# Surrogate-model predictions for possibly hypothetical materials (not calculations)

Within ML-r²SCAN with HSE06's shift, glassy Si0.75Zn0.25O0.538N0.808 (remark: a learned potential made the glass; this method failed a lab check) is found to have a predicted band gap energy by the Tauc method of 4.16 eV.
Within ML-r²SCAN with HSE06's shift, glassy Ga8Ge35Se57 (remark: a learned potential made the glass; this method failed a lab check) is found to have a predicted band gap energy by the Tauc method of 1.25 eV.
Within ML-r²SCAN with HSE06's shift, zirconium lanthanum oxide glass (La/(Zr+La) = 0.09) (remark: a learned potential made the glass; this method failed a lab check) is found to have a predicted band gap energy by the Tauc method of 5.10 eV.
Within ML-r²SCAN with HSE06's shift, amorphous Ga38Ge6In3Se53 (remark: a learned potential made the glass; this method failed a lab check) is found to have a predicted band gap energy by the Tauc method of 1.47 eV.
glassy (TiO2)0.78(PbO)0.22 was studied in ML-r²SCAN with HSE06's shift (remark: a learned potential made the glass; this method failed a lab check), where its predicted band gap energy by the Tauc method equals 3.70 eV.
glassy (SiO2)0.6(HfO2)0.4 was studied in ML-r²SCAN with HSE06's shift (remark: a learned potential made the glass; this method failed a lab check), where its predicted band gap energy by the Tauc method equals 6.13 eV.
glassy (HfO2)0.639(Y2O3)0.299(Al2O3)0.061 was studied in ML-r²SCAN with HSE06's shift (remark: a learned potential made the glass; this method failed a lab check), where its predicted band gap energy by the Tauc method equals 5.53 eV.
Within ML-r²SCAN with HSE06's shift, glassy Al0.52Si0.35Hf0.13O1.421N0.212 (remark: a learned potential made the glass; this method failed a lab check) is found to have a predicted band gap energy by the Tauc method of 5.28 eV.
Within ML-r²SCAN with HSE06's shift, glassy (SiO2)0.97(GeO2)0.03 (remark: a learned potential made the glass; this method failed a lab check) is found to have a predicted band gap energy by the Tauc method of 7.26 eV.
amorphous Si54Ge23Ti15Ba8 oxide was studied in ML-r²SCAN with HSE06's shift (remark: a learned potential made the glass; this method failed a lab check), where its predicted band gap energy by the Tauc method equals 4.85 eV.
glassy (ZrO2)0.95(SiO2)0.05 was studied in ML-r²SCAN with HSE06's shift (remark: a learned potential made the glass; this method failed a lab check), where its predicted band gap energy by the Tauc method equals 5.09 eV.
Within ML-r²SCAN with HSE06's shift, glassy (ZnO)0.87(WO3)0.093(Al2O3)0.036 (remark: a learned potential made the glass; this method failed a lab check) is found to have a predicted band gap energy by the Tauc method of 3.00 eV.
Within ML-r²SCAN with HSE06's shift, glassy (Al2O3)0.242(MgO)0.311(TeO2)0.236(SiO2)0.211 (remark: a learned potential made the glass; this method failed a lab check) is found to have a predicted band gap energy by the Tauc method of 4.46 eV.
amorphous Ti73La27 oxide was studied in ML-r²SCAN with HSE06's shift (remark: a learned potential made the glass; this method failed a lab check), where its predicted band gap energy by the Tauc method equals 4.24 eV.
glassy (Y2O3)0.56(Al2O3)0.44 was studied in ML-r²SCAN with HSE06's shift (remark: a learned potential made the glass; this method failed a lab check), where its predicted band gap energy by the Tauc method equals 5.58 eV.
Within ML-r²SCAN with HSE06's shift, glassy Zr0.81Al0.19O1.203N0.468 (remark: a learned potential made the glass; this method failed a lab check) is found to have a predicted band gap energy by the Tauc method of 3.53 eV.
Within ML-r²SCAN with HSE06's shift, amorphous Hf42Al30Sc28 oxide (remark: a learned potential made the glass; this method failed a lab check) is found to have a predicted band gap energy by the Tauc method of 5.61 eV.
Within ML-r²SCAN with HSE06's shift, amorphous Ta25Si16Te59 (remark: a learned potential made the glass; this method failed a lab check) is found to have a predicted band gap energy by the Tauc method of 1.30 eV.
glassy Zr0.77Ba0.23O0.777N0.662 was studied in ML-r²SCAN with HSE06's shift (remark: a learned potential made the glass; this method failed a lab check), where its predicted band gap energy by the Tauc method equals 3.05 eV.
Within ML-r²SCAN with HSE06's shift, glassy Ag31Si34Te35 (remark: a learned potential made the glass; this method failed a lab check) is found to have a predicted band gap energy by the Tauc method of 0.60 eV.
amorphous As21Zr15Se64 was studied in ML-r²SCAN with HSE06's shift (remark: a learned potential made the glass; this method failed a lab check), where its predicted band gap energy by the Tauc method equals 1.57 eV.
glassy Ge13Si5Te46Se36 was studied in ML-r²SCAN with HSE06's shift (remark: a learned potential made the glass; this method failed a lab check), where its predicted band gap energy by the Tauc method equals 0.92 eV.
glassy Al0.47Zr0.3Hf0.15Y0.08O0.412N0.875 was studied in ML-r²SCAN with HSE06's shift (remark: a learned potential made the glass; this method failed a lab check), where its predicted band gap energy by the Tauc method equals 3.28 eV.
Within ML-r²SCAN with HSE06's shift, amorphous Ti74Hf19Ge7 oxide (remark: a learned potential made the glass; this method failed a lab check) is found to have a predicted band gap energy by the Tauc method of 4.10 eV.